Properties predicted by machine learning for real and hypothetical materials (not first-principles results).

Q: What does ML-r2SCAN with HSE06 band edges give for a Se-on-Y antisite in KMg2Se4Y [P-3m1, no. 164] (growth conditions giving the lowest defect formation energy) (remark: further charges may be stable)?
A: The formation energy with Fermi level in mid gap is 1.78 eV.

Q: What does ML-r2SCAN+rVV10 give for a-Y–Si–N–H (39 at.% Y, 31 at.% Si, 13 at.% N and 17 at.% H, density 1.893 g/cm³) (remark: a learned potential made the glass)?
A: The formation energy is -0.83 eV/atom.

Task: estimate the ML-DFT (r2SCAN) result for Ca3Sr2Zn3 [Imm2, no. 44] (remark: without LO-TO splitting).
Answer: highest zone-center phonon frequency 175 cm-1

Task: estimate the ML-r2SCAN+rVV10 result for a (02-1)-oriented surface of CuF12Sb2 [P-1, no. 2] (from the bulk band edges).
Answer: ionization energy 9.43 eV